Output of a DFT surrogate for real and hypothetical materials (not first-principles results).

We ran ML-r2SCAN with HSE06 band edges on a P-for-Se substitution in Ag<sub>2</sub>BeGeSe<sub>4</sub> [#82] (remark: further charges may be stable) and found that its transition level above valence band (0/-1) is 0.75 eV.
When a Si-for-Sb substitution in Zr<sub>2</sub>Pt<sub>2</sub>GaSb (zirconium platinum gallium antimonide) [#122] is calculated with ML-DD-RSH-CAM (remark: further charges may be stable), the transition level above valence band (0/-1) is 0.02 eV.
When Zn on Al's site in InAl4Sb5 [Imm2] is calculated with ML-HSE06 (remark: further charges may be stable), the transition level above valence band (0/-1) is 0.03 eV.
When a Li-for-Sr substitution in Sr<sub>3</sub>Sc<sub>2</sub>O<sub>6</sub> (strontium scandium oxide) [#139] is calculated with ML-r2SCAN with HSE06 band edges (remark: further charges may be stable), the transition level above valence band (0/-1) is 0.62 eV.
When a Mg-for-Al substitution in AgAlTeSe [#24] is calculated with ML-HSE06 (remark: further charges may be stable), the transition level above valence band (0/-1) is 0.09 eV.
We ran ML-r2SCAN with HSE06 band edges on a N-for-O substitution in YMo<sub>2</sub>SbO<sub>9</sub> [#15] (remark: further charges may be stable) and found that its transition level above valence band (0/-1) is 1.48 eV.
When a Bi-for-Se substitution in Cu<sub>2</sub>ZnSnSe<sub>4</sub> (copper zinc tin selenide) [#82] is calculated with ML-r2SCAN with HSE06 band edges (remark: further charges may be stable), the transition level above valence band (0/-1) is 0.52 eV.
We ran ML-DD-RSH-CAM on a W-for-Nb substitution in Ag<sub>3</sub>NbS<sub>4</sub> (silver niobium sulfide) [#215] (remark: further charges may be stable) and found that its transition level above valence band (0/-1) is 2.77 eV.